Machine-learning estimates for real and hypothetical materials.

Within ML-r2SCAN with HSE06 band edges, a substitutional Sn impurity at the Al site (SnAl) in orthorhombic aluminum oxide (space group Pna2_1, No. 33) (remark: further charges may be stable) is found to have a (0/+1) charge transition level above the VBM of 5.13 eV.

A substitutional Br impurity at the S site (BrS) in monoclinic AsBi2S2 (space group C2/m, No. 12) was studied in ML-DD-RSH-CAM (remark: further charges may be stable), where its (0/+1) charge transition level above the VBM equals 0.59 eV.

Interstitial Se in FeGa2Se4 (space group P-3m1) was studied in ML-r2SCAN+rVV10 with HSE06 band edges (remark: further charges may be stable), where its (0/+1) charge transition level above the VBM equals 0.43 eV.

Within ML-r2SCAN+rVV10 with HSE06 band edges, a substitutional Cl impurity at the O site (ClO) in trigonal nickel dioxide (space group P-3m1, No. 164) (remark: further charges may be stable) is found to have a (0/+1) charge transition level above the VBM of 1.59 eV.